Neural-network predictions (not first-principles results).

| Crystal | Functional | Remark | Ec − EF at the interface [eV] |
|---|---|---|---|
| V3Si on α-Ga2O3(0001) | ML-r2SCAN with HSE06 band edges | this method failed a lab check | 0.3 |